Estimated by a model fitted to DFT

HfO2 (Pca21), nearest-neighbour pair of Y at a site normally held by Hf and Lu occupying one Hf site by ML-predicted HSE06 → energy gain upon Lu_Hf(+1) + Y_Hf(+1) → Lu_Hf–Y_Hf(+2) 0.7 eV
diamond cubic Si (Fd-3m), Pd atom occupying a Si site next to a Se_Si substitution by surrogate HSE06 → complex binding energy for total charge +2 1.06 eV
bixbyite In2O3, nearest-neighbor pair of Be at an In site and Be replacing an In atom by ML-HSE06 → defect-pair binding energy for Be_In(0) + Be_In(+1) → Be_In–Be_In(+1) 1.13 eV
β-Si3N4 (P63/m), Ca_Si-Ge_Si complex by ML-HSE06 → charge-conserving binding energy for Ca_Si(+1) + Ge_Si(0) → Ca_Si–Ge_Si(+1) 0.21 eV
zinc-blende GaP, C on Ga's site next to O on P's site by surrogate HSE06 → neutral-state association energy 2.01 eV
zinc-blende ZnSe, first-neighbour pair formed by B on the Zn sublattice and Li occupying one Zn site by surrogate HSE06 → binding energy when E_F lies at the valence band's top 0.52 eV
α-Al2O3 (R-3c), P in place of one Al atom beside a F_O substitution by ML-predicted HSE06 → binding energy (positive if they attract) (Fermi level at the conduction band's bottom) 3.1 eV
rhombohedral LaAlO3, nearest-neighbour configuration of Y on the Al sublattice and Ga substituting for La by estimated HSE06 → reaction energy gain for Ga_La(-2) + Y_Al(0) → Ga_La–Y_Al(-2) 0.43 eV
cuprite Cu2O, C on O's site next to interstitial Be by ML-HSE06 → pair binding energy at total charge 0 2.36 eV
sinoite (Si2N2O), Sr on Si's site next to a vacancy of N by surrogate HSE06 → binding energy (positive if they attract) (between neutral defects) 4.91 eV
Ge-I, N_Ge-Te_Ge pair by ML-HSE06 → binding energy associated with N_Ge(-1) + Te_Ge(+2) → N_Ge–Te_Ge(+1) 1.77 eV
anatase TiO2 (I41/amd), substitutional P on the Ti sublattice next to a Cu interstitial by surrogate HSE06 → Fermi-level-dependent binding energy at mid-gap 0.25 eV
monoclinic ZrO2, Si on O's site next to a vacancy of Zr by ML-HSE06 → binding energy (positive if they attract) (Si_O(+2) + v_Zr(-4) → Si_O–v_Zr(-2)) 4.54 eV
diamond, Cr at an interstitial site paired with substitutional B on the C site at nearest-neighbour distance by surrogate HSE06 → binding energy (positive if they attract) (between neutral defects) 5.6 eV
wurtzite GaN, Sc on Ga's site next to Y on Ga's site by surrogate HSE06 → charge-conserving binding energy for Sc_Ga(0) + Y_Ga(0) → Sc_Ga–Y_Ga(0) 0 eV
SiGe, ordered as zinc blende (the real alloy is random), extra O atom between lattice sites and F at an interstitial site on neighbouring sites by ML-HSE06 → binding energy evaluated at mid-gap 0.48 eV
monoclinic Ga2O3, Hf_Ga-Li_i complex by ML-HSE06 → binding energy (positive if they attract) (between neutral defects) -0.39 eV
wurtzite ZnO (P63mc), Y occupying one Zn site and Re at a site normally held by Zn on neighbouring sites by ML-HSE06 → defect-pair binding energy for Re_Zn(+1) + Y_Zn(+1) → Re_Zn–Y_Zn(+2) -0.33 eV
4H-SiC, complex of Fe at an interstitial site and the B_C substitutional defect at nearest-neighbour separation by ML-predicted HSE06 → binding energy (positive if they attract) (B_C(-1) + Fe_i(0) → B_C–Fe_i(-1)) 0.32 eV
quartz-type GeO2, interstitial Ni paired with Ca occupying one Ge site at nearest-neighbour distance by surrogate HSE06 → pair binding energy at total charge -1 2.38 eV
low quartz (SiO2), Na_Si-S_O pair by ML-estimated HSE06 → binding energy (Fermi level at the valence band's top) 6.34 eV
bulk 2H-MoS2, Se at a site normally held by S next to a single Al atom replacing Mo by ML-estimated HSE06 → energy released by the reaction Al_Mo(-2) + Se_S(0) → Al_Mo–Se_S(-2) 0.03 eV
CuAu-type InGaAs2, substitutional N on the As site in the first coordination shell of Nb occupying one In site, an ordered alloy by ML-HSE06 → binding energy (Fermi level at the conduction band's bottom) 0.31 eV
zinc-blende GaSb, extra F atom between lattice sites adjacent to substitutional In on the Ga site by ML-predicted HSE06 → binding energy (positive if they attract) (between neutral defects) 0.02 eV
HfZrO4 (Pc), substitutional Al on the Hf site and a vacant Hf site on neighbouring sites, an ordered alloy by estimated HSE06 → pair binding energy at total charge -1 0.96 eV
2H-WSe2 (P63/mmc), Zr substituting for W beside a Mg_W substitution by ML-HSE06 → binding energy for Mg_W(-1) + Zr_W(-2) → Mg_W–Zr_W(-3) -0.35 eV
hexagonal La2O3 (P-3m1), 1NN complex of the Al_La substitutional defect with Cd substituting for La by estimated HSE06 → stabilization energy of the pair in Al_La(0) + Cd_La(-1) → Al_La–Cd_La(-1) 0.25 eV
crystalline InGaZnO4, with Ga and Zn ordered in rows, Li on Zn's site next to Mg on In's site by estimated HSE06 → energy gain upon Li_Zn(0) + Mg_In(0) → Li_Zn–Mg_In(0) 0.25 eV
wurtzite AlN, lithium substituting for aluminum paired with a missing aluminum atom by ML-estimated HSE06 → binding energy, neutral complex from neutral partners 1.26 eV
zinc-blende GaAs, Be at a site normally held by Ga and a single C atom replacing Ga side by side by estimated HSE06 → equilibrium binding energy at the conduction band's bottom 0.12 eV
c-BAs, B vacancy beside As on the B site by estimated HSE06 → stabilization energy of the pair in As_B(+2) + v_B(-1) → As_B–v_B(+1) 1.64 eV
tungstenite (WS2) (P63/mmc), C at a site normally held by S and one Na atom in an interstitial position side by side by ML-predicted HSE06 → binding energy (positive if they attract) (Fermi level at mid-gap) 0.91 eV